Estimated by a model fitted to DFT

| formula | theory | remark | work of separation [J/m²] |
|---|---|---|---|
| P63/mmc Zr2InN(0001) on Pnma CaSnO3(010) | estimated r2SCAN+rVV10 | this method failed a lab check: work of separation | 4.7 |
| Tb2O2Te(103) deposited on BaMg2P2(0001) | estimated r2SCAN+rVV10 | - | 0.93 |